Approximate values from a learned model for possibly hypothetical materials

With ML-r²SCAN+rVV10 with HSE06 band edges, we obtain for cubic SrTl (100)/cubic BaS (100) (remark: this method failed a lab check) an electron barrier of 0.54 eV.
With ML-r²SCAN+rVV10 with HSE06 band edges, we obtain for P63/mmc Zn(0001) on Pnma GdGaO3(110) (remark: this method failed a lab check; 4f levels left out) an electron barrier of 1.89 eV.